Machine-learning estimates, not calculations

monoclinic ZrO2 in P21/c, In on Zr's site next to Li on Zr's site; estimated HSE06; binding energy Eb ((In_Zr-Li_Zr)^{4-} from In_Zr^{-} + Li_Zr^{3-}, positive means attraction): -0.4 eV
α-quartz silicon(IV) oxide, Sn_Si-Sc_Si associate; ML-predicted HSE06; binding energy Eb ((Sc_Si-Sn_Si)^{0} from Sc_Si^{0} + Sn_Si^{0}, positive means attraction): 0.2 eV
aluminium nitride, Zr_Al-Sc_Al associate; ML-predicted HSE06; binding energy Eb ((Sc_Al-Zr_Al)^{-} from Sc_Al^{0} + Zr_Al^{-}, positive means attraction): 0.58 eV
CuAu-I ordered InGaAs2 in P-4m2, Ag on In's site next to Cl on As's site, an ordered alloy; estimated HSE06; binding energy Eb (p-type limit, EF = Ev, positive means attraction): 1.13 eV
4H-carborundum in #186, Li_i-C_Si associate; ML-HSE06; binding energy Eb (neutral defects, positive means attraction): 0.66 eV
ceria (ceric oxide), W_Ce-Ca_Ce associate; estimated HSE06; binding energy Eb ((Ca_Ce-W_Ce)^{-} from Ca_Ce^{2-} + W_Ce^{+}, positive means attraction): 0.54 eV
zinc monoxide, C_i-Ba_Zn associate; ML-estimated HSE06; binding energy Eb (neutral defects, positive means attraction): 0.19 eV
beta-gallium sesquioxide in #12, N_O-B_Ga associate; ML-HSE06; binding energy Eb ((B_Ga-N_O)^{3+} from B_Ga^{0} + N_O^{3+}, positive means attraction): 1.36 eV
alpha-aluminum(III) oxide, Cl_i-Mn_Al associate; surrogate HSE06; binding energy Eb ((Mn_Al-Cl_i)^{3+} from Mn_Al^{2+} + Cl_i^{+}, positive means attraction): -0.37 eV
cubic scandium sesquioxide in #206, H_i-Cl_i associate; ML-HSE06; binding energy Eb ((Cl_i-H_i)^{2-} from Cl_i^{-} + H_i^{-}, positive means attraction): 0.06 eV
diamond cubic Si in Fd-3m, B on Si's site next to interstitial K; estimated HSE06; binding energy Eb (neutral defects, positive means attraction): 1.49 eV
cadmium(II) telluride, Li_i-H_i associate; ML-HSE06; binding energy Eb ((H_i-Li_i)^{2+} from H_i^{+} + Li_i^{+}, positive means attraction): -0.21 eV
bixbyite diindium trioxide, N_i-La_In associate; ML-estimated HSE06; binding energy Eb ((La_In-N_i)^{2+} from La_In^{0} + N_i^{2+}, positive means attraction): 0.24 eV
tetragonal strontium titanium trioxide, B_Sr-As_O associate; ML-predicted HSE06; binding energy Eb ((As_O-B_Sr)^{2-} from As_O^{-} + B_Sr^{-}, positive means attraction): 1.15 eV
hexagonal lanthanum sesquioxide in #164, Li_i-C_O associate; ML-estimated HSE06; binding energy Eb ((C_O-Li_i)^{0} from C_O^{-} + Li_i^{+}, positive means attraction): 0.39 eV
rutile SnO2 in P42/mnm, As on Sn's site next to Hf on Sn's site; estimated HSE06; binding energy Eb (p-type limit, EF = Ev, positive means attraction): 0.05 eV